Rough figures, taken from calculations and perturbed at random

{"compound": "monoclinic HfO2", "space_group": "P21/c", "system": "La on Hf's site next to interstitial Cu", "method": "approximate hybrid DFT (HSE06)", "transition level above valence band (+2/+1) [eV]": 1.29}
{"compound": "diamond cubic silicon", "system": "Cr_i–Zn_Si", "method": "approximate hybrid DFT (HSE06)", "binding energy (positive if they attract) (between neutral defects) [eV]": 2.45}
{"compound": "α-gallium nitride", "system": "Sc_Ga–Cd_Ga", "method": "approximate hybrid DFT (HSE06)", "binding energy (positive if they attract) (Fermi level at the valence band's top) [eV]": 0.31}
{"compound": "monoclinic zirconia", "system": "vanadium hopping between interstitial positions, charge state +5", "method": "approximate DFT (r2SCAN)", "migration barrier (along [1 0 1]) [eV]": 2.54}